# Approximate values from a learned model for real and hypothetical materials (not first-principles results)

We ran ML-r2SCAN+rVV10 on 1L-WSe2 contacted by molybdenum disilicide (110) and found that its unrelaxed interfacial cleavage energy is 0.63 J/m². When amorphous Al48Y31Co21 oxide is calculated with ML-r2SCAN+rVV10 (remark: a learned potential made the glass), the density (d) is 4.30 g/cm³. When Sn on In's site in Lu4In6Ga5P15 in F-43m is calculated with ML-HSE (remark: further charges may be stable), the E(0/-) - E_VBM is 1.36 eV. We ran ML-r²SCAN on orthorhombic Sc7SiBi5(110) surface in Cmcm and found that its work function Φ is 3.99 eV. We ran ML-r²SCAN on trigonal strontium iridium platinum germanide (SrIrPt2Ge2) in P-3m1 and found that its shear elastic modulus is 50 GPa. When triclinic GaAlSeS in P1 is calculated with ML-r²SCAN, the estimated band gap is 1.91 eV. We ran ML-HSE on orthorhombic MgMnSeS in Pmn21 and found that its ΔHf is -1.33 eV atom⁻¹. When Cd8Te7S in F-43m is calculated with ML-r2SCAN and r2SCAN+rVV10, the static k value is 10.5.